- Ga8Pd2Rh (space group C2/m): ML-r2SCAN small-sphere absorption in water over the 400–700 nm range 13 μm²/μm³